crystal, symmetry, theory, result
Zr4FeIr5, Imma, ML-DFT (r2SCAN), highest plasma frequency 4.3 eV
ZnInZrO4, C2/m, ML-r2SCAN+U, electron density of states mass 0.8 m_e